Machine-learning estimates for materials that may not exist (not simulated directly):

When SrYAgTe2Po [Cmcm] is calculated with ML-r2SCAN and r2SCAN+rVV10, the ionic contribution to the dielectric constant is 8.